Machine-learning estimates, not calculations

C (Fd-3m), Bi on C's site next to N on C's site by surrogate HSE (remark: shallow levels aren't counted) -> charge-state transition level (+/0) referenced to the VBM 2.08 eV
α-quartz SiO2 (P3221), F on O's site next to Sb on Si's site by surrogate HSE -> association energy (> 0 is attractive) for (F(O)–Sb(Si))⁰ formed from F(O)⁺ + Sb(Si)⁻ 3.85 eV
bixbyite Sc2O3 (Ia-3), La hopping between interstitial positions, charge state +3 by surrogate r²SCAN -> migration barrier 2.22 eV
rhombohedral LaAlO3 (R-3c), Au hopping between interstitial positions, charge state +3 by surrogate HSE -> migration barrier 2.56 eV
wurtzite GaN, defect pair of a H interstitial defect and substitutional Na on the Ga site by ML-predicted HSE (remark: shallow levels aren't counted) -> charge-state transition level (+/0) referenced to the VBM 0.19 eV
BN (F-43m), Ta on B's site next to interstitial Na by surrogate HSE (remark: shallow levels aren't counted) -> charge-state transition level (3+/2+) referenced to the VBM 2.47 eV
zircon-type ZrSiO4, defect pair of substitutional Hf on the Si site and substitutional Hf on the Si site by ML-predicted HSE (remark: shallow levels aren't counted) -> charge-state transition level (+/0) under the CBM 6.14 eV
zinc-blende ZnTe (F-43m), Pd hopping between interstitial positions, charge state 0 by ML-predicted r²SCAN -> migration barrier 0.39 eV
InGaZnO4 (P2/m), defect pair of a N interstitial defect and substitutional Si on the Ga site, modeled as an ordered alloy by ML-estimated HSE -> association energy (> 0 is attractive) for (Si(Ga)–N(i))³⁺ formed from Si(Ga)⁺ + N(i)²⁺ -0.81 eV
β-Ga2O3 (C2/m), Be on Ga's site next to Ta on Ga's site by surrogate HSE (remark: shallow levels aren't counted) -> charge-state transition level (2+/+) referenced to the VBM 0.35 eV
ceria (CeO2), defect pair of an O vacancy and substitutional C on the O site by ML-predicted HSE (remark: shallow levels aren't counted) -> charge-state transition level (8+/6+) referenced to the VBM 1.37 eV
monoclinic ZrO2, defect pair of substitutional Na on the Zr site and substitutional Cl on the O site by ML-predicted HSE -> association energy (> 0 is attractive) for (Cl(O)–Na(Zr))²⁻ formed from Cl(O)⁺ + Na(Zr)³⁻ 1.6 eV
alpha-Al2O3 (R-3c), defect pair of a Cu interstitial defect and substitutional La on the Al site by ML-HSE (remark: shallow levels aren't counted) -> charge-state transition level (3+/2+) referenced to the VBM 0.93 eV
cubic Y2O3 (Ia-3), defect pair of a Co interstitial defect and substitutional P on the Y site by ML-HSE -> association energy (> 0 is attractive) for (P(Y)–Co(i))⁴⁺ formed from P(Y)²⁺ + Co(i)²⁺ -0.33 eV
zinc-blende SiGe (F-43m), defect pair of an O interstitial defect and substitutional Li on the Si site, modeled as an ordered alloy by estimated HSE (remark: shallow levels aren't counted) -> charge-state transition level (2-/3-) referenced to the VBM 1.06 eV
sinoite (Si2N2O), defect pair of an O vacancy and substitutional In on the Si site by estimated HSE -> association energy (> 0 is attractive) for (In(Si)–V(O))⁻ formed from In(Si)⁻ + V(O)⁰ 1.3 eV
GaAs (F-43m), O migration by the interstitial mechanism, zinc-blende, charge -2 by ML-estimated r²SCAN -> migration barrier 1.74 eV
Si-I, defect pair of a substitutional Sn impurity and a substitutional Cl impurity by ML-estimated HSE -> association energy (> 0 is attractive) for (Cl(Si)–Sn(Si))²⁺ formed from Cl(Si)²⁺ + Sn(Si)⁰ 0.5 eV
CdTe (F-43m), Ar migration by the interstitial mechanism, zinc-blende, charge 0 by surrogate r²SCAN -> migration barrier 0.74 eV
HfZrO4 (Pc), defect pair of substitutional Ti on the Zr site and substitutional Mg on the Hf site, modeled as an ordered alloy by surrogate HSE (remark: shallow levels aren't counted) -> charge-state transition level (2-/3-) referenced to the VBM 4.19 eV
CaF2 (Fm-3m), defect pair of a C interstitial defect and a F vacancy by ML-HSE -> association energy (> 0 is attractive) for (V(F)–C(i))²⁻ formed from V(F)⁻ + C(i)⁻ 0.49 eV
4H-SiC (P63mc), defect pair of a Ni interstitial defect and substitutional In on the Si site by ML-estimated HSE -> association energy (> 0 is attractive) for (In(Si)–Ni(i))⁻ formed from In(Si)⁻ + Ni(i)⁰ 0.26 eV
hexagonal La2O3 (P-3m1), Se on O's site next to Ti on La's site by ML-HSE (remark: shallow levels aren't counted) -> charge-state transition level (7+/5+) referenced to the VBM 0.55 eV
rutile SnO2 (P42/mnm), migration of the I(O)–V(O) pair, charge state +1 by ML-predicted r²SCAN -> migration barrier 3.2 eV